Values estimated by a neural network for materials that may not exist (not calculations).

With ML-r²SCAN, we obtain for SmCr4Al8 (I4/mmm) an optical reflectivity R at 633 nm of 53.2 %.
Calculations on YbSiF7 (P2_1) with ML-r2SCAN shifted to the HSE06 gap yield a direct absorption edge (α = 1 μm⁻¹) of 6.31 eV.
With ML-r2SCAN+rVV10, we obtain for Si2Sb2O7 (P-1) a crystal binding energy relative to isolated atoms of 5.45 eV/atom.
With ML-r²SCAN, we obtain for Ca2Cr2Pd3 (C2/m) a highest spin moment in any atom-centred sphere of 3.44 μ_B.
With ML-r2SCAN shifted to the HSE06 gap, we obtain for CsAlFeP11H9 (P-3m1) a refractive index for 589 nm light polarised normal to the c axis of 2.39.
With ML-r²SCAN, we obtain for InGa2RuO8 (Cmmm) a normalized volume derivative of the magnetic moment, (V/M)(dM/dV) of 1.04.
Calculations on CdSbS2Cl (Pnma) with ML-r²SCAN yield a frequency of the strongest IR mode of 113 1/cm.
With ML-r2SCAN+rVV10, we obtain for a rock-salt NaI(100)/hexagonal MnTe(10-12) stack a shortest interatomic distance across the interface of 3.14 angstrom.
Calculations on Mn2ZnS (Cmcm) with ML-r²SCAN yield a ρλ figure of merit along the worst transport axis of 64 ×10⁻¹⁶ Ω m².
Calculations on YHfCu2Sn2 (P-3m1) with ML-r²SCAN yield a fraction of incident sunlight absorbed by an opaque specimen of 49.7 %.
With ML-r2SCAN+rVV10, we obtain for the Cu3Au(111)–Mg-terminated KMgF3(001) interface (remark: this method failed a lab check) a θc of 133 °.
With ML-r2SCAN+rVV10, we obtain for a fcc Ag(111)/tetragonal Sr3SiO5(100) stack a shortest interatomic distance across the interface of 2.45 angstrom.
Calculations on Zr6OsBi2 (P-62m) with ML-r²SCAN yield an E-modulus of 138 GPa.
With ML-r²SCAN, we obtain for GdPdBi (F-43m) a largest thin-film piezoelectric coefficient e31,f of 0.268 C/m².
With ML-r2SCAN+rVV10 shifted to the HSE06 gap, we obtain for C12H8CdN10S2 (Aea2) a reciprocal dispersive power of 17.6.
Calculations on a trigonal PtSe2(0001)/hexagonal MoS2(0001) stack, fit 2 with ML-r2SCAN+rVV10 yield a dipole potential step across the interface of -0.01 eV.